HfNi2Ga on Si(111), with segregated P
functional: ML-r²SCAN
interfacial energy: -0.03 J m⁻²

TiP on Si(001)
functional: ML-r²SCAN
interfacial energy: 1.60 J m⁻²

FeGe/4H-SiC (0001) Schottky contact
functional: ML-r²SCAN
interfacial energy: 2.21 J m⁻²

Hf3Si2/β-Ga2O3 (001) Schottky contact
functional: ML-r²SCAN
interfacial energy: -2.06 J m⁻²